{"formula": "CaMnF₆", "sg": "No. 148", "xc": "ML-PBEsol+U", "ε∞": 2.40}
{"formula": "Na₃TlAu₂S₆", "sg": "No. 5", "xc": "ML-DFT-HSE06", "ε∞": 6.06}
{"formula": "Ca₂C₇O₁₆", "sg": "No. 148", "xc": "ML-DFT-r2SCAN", "ε∞": 2.31}
{"formula": "Sr₂CaAl₂As₄", "sg": "No. 12", "xc": "ML-r2SCAN and r2SCAN+rVV10", "ε∞": 8.9}
{"formula": "Ga₂V₃S₆", "sg": "No. 164", "xc": "ML-r2SCAN and r2SCAN+rVV10", "ε∞": 8.3}
{"formula": "Ga₂TiF₆", "sg": "No. 164", "xc": "ML-DFT-HSE06", "ε∞": 3.54}
{"formula": "ZrTe₃O₈", "sg": "No. 206", "xc": "ML-DFT-HSE06", "ε∞": 4.19}
{"formula": "Ag2PSe3", "sg": "P3m1", "xc": "ML-DFT-r2SCAN", "high-frequency dielectric constant ε∞ (r2SCAN)": 9.0}